Surrogate-model predictions (not calculations)

compound, symmetry, theory, RPBE ΔE_ads(*H) [eV]
PdRh₆Ra (101) surface, "P4/mmm, No. 123", ML-RPBE, -0.51